Estimates, from a fitted model

ML-estimated band gap [electron volts]:
K₀.₇₅Na₀.₂₅BrO₃: 5.5
CsYTe2: 2.5
RbTlSnF₆: 5.3
Tl₂TeH₄I₂: 2.2
Li₂ZrSe₃: 1.8
Hg(ScS₂)₂ (#227): 1.7
Cs₀.₀₂Li₀.₉₈CrMo₂O₈: 2.3
Sn₃AsS₄Br: 1.7
SrPd(BrO₃)₄: 2.2
Pb₀.₉₅Ca₀.₀₅O: 2.4
SnMoO₄: 1.2
I₀.₉₅Cl₀.₀₅EuO: 2.0
Ba₁.₇₁₄Sr₀.₀₅H₂.₅₂₉I: 3.1
InSb₄S₇: 1.6
Cs₀.₀₁Ag₀.₉₉TaP₂O₈: 3.7
Bi₁.₂₄Sb₀.₇₆Te₀.₇₉Se₂.₂₁: 0.23
TlKS: 1.9
La0.45Cr1.55Se3: 0.65
Ga3Si3Ag3PdSe14: 2.2
CdTe0.85Ir0.15O3: 2.8
InAg₁.₇₅Sb₅.₇₅Se₁₀.₅₆S₀.₄₄: 1.0
Mg₀.₃Mn₀.₇SiN₂: 3.7
Ag4SnTe3: 0.47
Ge₀.₀₉TePb₀.₉₁: 0.30
Na₂Fe₂SnO₆: 2.1
Co₆Ge₆O₂₄H₁₂: 3.6
LaAg₀.₉₆Tl₀.₀₄TeS: 1.7
ErPO₃: 5.7
Cs₀.₈Rb₀.₂Si₃HO₇: 7.2
KSmSnSe4: 1.9
Al0.9Ga1.1O3: 6.0
LaKSe4: 1.8